Actually the ML-estimated formation enthalpy of Er2Si is -0.75 eV/at.. Actually the ML-estimated bulk modulus B of SrON2 is 53 GPa. Actually the ML-estimated high-frequency dielectric constant of Mg2Sr2Fe12O22 is 5.3. Actually the ML-estimated index of refraction of Mg3Si3BiAs7 is 3.72. Actually the ML-estimated bulk modulus B of Mg10Mn3Ni2O18 is 210 GPa. Actually the ML-estimated bulk modulus B of Ba0.42S4Sb11.01Ge0.99 is 36 GPa. Actually the ML-estimated Young's modulus E of PrB2 is 238 GPa. Actually the ML-estimated average volume per atom of TlPSO2 [P21/c] is 20.1 Å³. Actually the ML-estimated T_m of K3PBr6 is 555 kelvins. Actually the ML-estimated formation enthalpy of Ta0.8Ti0.2C0.996 is -0.83 eV/at.. Actually the ML-estimated average volume per atom of ZnTeB is 22.7 Å³. Actually the ML-estimated electrical resistivity ρ of LaPd4As12 is 290 μΩ cm.